Output of a DFT surrogate for materials that may not exist.

## Pb2NbO2(SeO3)2Cl (P21), Cl on O's site
ML-DD-RSH-CAM results
remark: further charges may be stable
trap level Et − Ev (+1/0): 3.38 eV

## Pb₄Tl₃Cl₁₂ (Im-3)
ML-r²SCAN results
ΔHf: -1.24 eV per atom

## amorphous Ge53Ag7Te40
ML-r²SCAN+rVV10 results
remark: a learned potential made the glass
density (d): 5.74 g cm⁻³

## ZnIn6Bi (C2/m), (11-2) surface
ML-r²SCAN results
surface energy γ: 0.35 J/m²